Estimates for ideal, clean interfaces

According to estimated r2SCAN+rVV10, Ta$_{3}$I$_{7}$(001) [Cmce]/Si$_{2}$CN$_{4}$(100) [Aea2] has a work of separation of 0.3 J/m². According to estimated r2SCAN+rVV10, Ni$_{3}$Sn$_{4}$(001) [C2/m]/HfIr$_{3}$(100) [Pm$\bar{3}$m] has a work of separation of 4.55 J/m².